Surrogate-model predictions for known or invented materials (not first-principles results):

We ran ML-r2SCAN with HSE06's shift on a-YO0.6N0.6 (remark: a learned potential made the glass; this method failed a lab check) and found that its estimated optical band gap (Tauc) is 2.86 eV.
When a-P30Sb70 is calculated with ML-r2SCAN with HSE06's shift (remark: a learned potential made the glass; this method failed a lab check), the estimated optical band gap (Tauc) is 0.27 eV.